According to ML-r2SCAN meta-GGA, La8P3TeS4 (R-3m) has an absorption cross section per unit volume of a small sphere in water from 700 to 1350 nm of 28 μm²/μm³.